## Co7Pd3 (Amm2), neutral Pd vacancy, Pd-rich
ML-r2SCAN results
E_form: 1.5 eV

## BiLa₃S₃ (R3c), neutral missing sulfur atom (V_{S}), S-rich
ML-r²SCAN+rVV10 results
E_form: 4.6 eV

## In₂La₃Ba (Pmc2₁), neutral missing lanthanum atom (V_{La}), La-rich
ML-r2SCAN results
E_form: 1.3 eV

## InFe₂PtSc₄ (R3̄m), neutral missing indium atom (V_{In}), In-rich
ML-r2SCAN results
E_form: 1.6 eV

## MnScGe₂ (Pbam), neutral missing scandium atom (V_{Sc}), Sc-rich
ML-r2SCAN results
E_form: 2.9 eV

## Pd2MnGa (Fm-3m), neutral Mn vacancy, Mn-rich
ML-r2SCAN results
E_form: 1.1 eV

## BaSr2Sb2O6 (P41212), neutral Ba vacancy, Ba-rich
ML-r2SCAN results
E_form: 7.7 eV

## Bi2CdSe4 (R-3m), neutral Se vacancy, Se-rich
ML-r²SCAN+rVV10 results
E_form: 2.0 eV